Surrogate-model predictions

Pm-3n Mo3Ge(100) on P-3m1 MgI2(0001) was studied in surrogate r²SCAN+rVV10 (remark: this method failed a lab check: work of separation), where its work of interfacial separation equals 0.55 J m⁻².
CuInO2 (11-20) (R-3m) on a SnO2 (110) (P4_2/mnm) substrate was studied in surrogate r²SCAN+rVV10, where its work of interfacial separation equals 1.71 J m⁻².